At the ML-r²SCAN level, Mo3WO6 (C2/m) shows an estimated band gap of 0.08 eV.